Approximate values: calculated results with some random noise added.

Going by approximate r2SCAN with HSE06 band edges, the p-type Schottky barrier height for the LaPd5–O-terminated diamond (110) interface (remark: this method failed its lab check) should be 1.83 eV.
In the case of GaAs0.0625Sb0.9375/InAs on GaSb(001), the CBM of the second layer relative to the first layer from approximate HSE06+SOC is about -0.8 eV.
For F on O's site next to Zr on Hf's site in HfO2 (Pca21), approximate PBE0 gives the binding energy E_b for F_O (q = 0) + Zr_Hf (q = 0) ⇌ (F_O–Zr_Hf) (q = 0) (> 0 is attractive) as 0.5 eV.
Approximate r2SCAN puts the energy barrier for migration within the (0 0 1) plane for Ag migration by the vacancy mechanism in Ti (P63/mmc, hcp, on Ti's site, paired with a vacancy of Ti) at about 0.79 eV.
In approximate HSE06, the metastable trap level E_t − E_v (2+/+) associated with the (V_O–V_O) defect complex in rutile (TiO2) (remark: sensitive to the host's soft mode) is about 3.1 eV.
In approximate HSE06, the metastable trap level E_t − E_v (2-/3-) associated with Mg on Hf's site next to interstitial F in monoclinic HfO2 (P21/c) (remark: Mg_Hf–F_i can rearrange into a lower defect) is about 1.40 eV.
The approximate HSE06+SOC value of the CBM of the second layer relative to the first layer for an AlGaN (6.25% Al)/In0.125Al0.5Ga0.375N heterostructure, coherently strained to (0001)-oriented GaN is 0.19 eV.
Modelling the (O_N–Zr_Al) defect complex in AlN with approximate HSE06, one finds that the binding energy E_b for E_F at the CBM (> 0 is attractive) is about 1.53 eV.
Using approximate r2SCAN, we find that the shift in band alignment of Al0.5Ga0.5As with respect to GaAs for scandium substituted for aluminum or gallium at the interface between Al0.5Ga0.5As and the GaAs(001) substrate (1.56×10¹⁴ per cm²) is about 0.01 eV.
With approximate r2SCAN, the E_rel (lowest found at r = 3.23 Å, q = +3, zero at the nearest pair) for Ga on Zn's site next to a vacancy of O in wurtzite ZnO (P63mc) is about -0.3 eV.
